| Compound | Functional | Remark | Ideal work of separation [J/m^2] |
|---|---|---|---|
| Cr(110)/SnO2(100) stack | ML-r2SCAN+rVV10 | this method failed a lab check | 3.60 |